Output of a DFT surrogate (not first-principles results)

ML-r2SCAN meta-GGA gives intermetallic CaIrLi3 (P4/nmm) a lowest plasma frequency of 3.10 eV.
ML-r2SCAN meta-GGA gives intermetallic HfLa2 (Cmcm) an interband ε2 (0.75 eV) of 64.
ML-r2SCAN meta-GGA gives intermetallic Ti5MoPt6 (Immm) an interband ε2 (1.5 eV) of 36.1.
ML-r2SCAN meta-GGA predicts that the barium strontium magnesium fluoride BaSr2Mg2F10 (P-3m1) (at 300 K) has a lattice thermal diffusivity of 0.59 mm²/s.
ML-r2SCAN meta-GGA gives intermetallic Nb2CoPd2 (Immm) a daylight through a 10 nm film of 16.4 %.
ML-r2SCAN+rVV10 with HSE06 band edges predicts that Sm_Ca in CaYCuTeSe2 (Cmcm) (in the growth that favours it most) (remark: further charges may be stable) has a formation energy with Fermi level at valence band top (charge +1) of -0.26 eV.
ML-HSE06 hybrid DFT gives CsK2Na3Pb3O6 (P21/m) an estimated band gap with spin-orbit coupling of 2.89 eV.
ML-r2SCAN meta-GGA gives SrNiSn (C2/m) a permittivity at 633 nm (ε1) of -2.1.
ML-r2SCAN meta-GGA gives Nb10Zn5Co3Rh2 (R-3m) a unscreened plasma energy of free electrons of 2.18 eV.
ML-r2SCAN+rVV10 gives the beryllium calcium silver arsenide Be2CaAg3As4 (Pmm2) a reflectance (550 nm) of 36.0 %.
ML-r2SCAN meta-GGA predicts that intermetallic Sc6Ga3Cu3Ru5 (R-3) has a density of 7.23 g/cm³.
ML-r2SCAN+rVV10 predicts that Mo2H6N6 (P21/c) has an estimated least direct gap of 2.13 eV.